{"formula": "Zr2TaNi2", "sg": "P4/mbm", "case": "(211) surface", "xc": "ML-RPBE", "*OOH adsorption energy ΔE from RPBE [eV]": 1.57}
{"formula": "C8H4MnO4", "sg": "P2/c", "case": "(11-1) surface", "xc": "an ML model of the study of adsorption in HSE06+D4 (starting from r2SCAN's structures)", "HSE06-D4 adsorption energy of CO [eV]": -0.37}
{"formula": "barium scandium telluride BaSc2Te4", "sg": "Pnma", "case": "(100) surface", "xc": "ML-BEEF-vdW, on RPBE's structures", "H adsorption energy (BEEF-vdW) [eV]": 0.89}
{"formula": "molybdenum platinum niobium boride MoPt20Nb2B6", "sg": "Fm-3m", "case": "(110) surface", "xc": "an ML model of the study of adsorption in HSE06+D4 (starting from r2SCAN+rVV10's structures)", "HSE06-D4 adsorption energy of CO [eV]": -1.86}
{"formula": "ZrSc4Ga2Co6Pt5", "sg": "P21/m", "case": "(111) surface", "xc": "ML-RPBE", "Ead of H using RPBE [eV]": -0.64}
{"formula": "cobalt gallium germanide CoGaGe2", "sg": "P-3m1", "case": "(01-12) surface", "xc": "an ML model of the study of adsorption in HSE06+D4 (starting from r2SCAN+rVV10's structures)", "adsorption energy of sulfur from HSE06 with the D4 dispersion correction [eV]": -0.92}
{"formula": "yttrium zinc germanide Y2Zn3Ge", "sg": "Pmc21", "case": "(011) surface", "xc": "ML-r2SCAN", "energy of nitrogen adsorption with the regularized-restored SCAN (r²SCAN) functional [eV]": -1.61}
{"formula": "Gd(SH)S", "sg": "P21/m", "case": "(010) surface", "xc": "an ML model of the study of adsorption in HSE06+D4 (starting from r2SCAN+rVV10's structures)", "HSE06-D4 adsorption energy of CO [eV]": -0.42}
{"formula": "Y-Ir-Pd compound Y4IrPd3", "sg": "P4/mmm", "case": "(001) surface", "xc": "ML-r2SCAN", "energy of fluorine adsorption with the regularized-restored SCAN (r²SCAN) functional [eV]": -2.76}
{"formula": "(110) Bi8As4Pd3 surface", "sg": "Cm", "xc": "ML-r2SCAN", "energy of hydrogen adsorption with the regularized-restored SCAN (r²SCAN) functional [eV]": 0.11}
{"formula": "Sn3Se4", "sg": "R-3m", "case": "(0001) surface", "xc": "ML-RPBE", "*OOH adsorption energy ΔE from RPBE [eV]": 4.45}
{"formula": "Er7ZrSc11N16", "sg": "R-3m", "case": "(10-14) surface", "xc": "an ML model of the study of adsorption in HSE06+D4 (starting from r2SCAN's structures)", "adsorption energy of hydrogen from HSE06 with the D4 dispersion correction [eV]": -1.05}
{"formula": "Ti4Ga3Ni", "sg": "P63", "case": "(11-20) surface", "xc": "an ML model of the study of adsorption in HSE06+D4 (starting from r2SCAN's structures)", "adsorption energy of hydrogen from HSE06 with the D4 dispersion correction [eV]": -1.25}
{"formula": "(0001) Al2SiN surface", "sg": "P63/mmc", "xc": "ML-r2SCAN", "energy of hydrogen adsorption with the regularized-restored SCAN (r²SCAN) functional [eV]": -0.67}
{"formula": "strontium ruthenium oxide SrRuO4", "sg": "P2/c", "case": "(11-1) surface", "xc": "ML-RPBE", "Ead of Cl using RPBE [eV]": 0.30}
{"formula": "(111) Ba2SrTa2O5N2 surface", "sg": "P-1", "xc": "ML-RPBE", "Ead of N using RPBE [eV]": 1.37}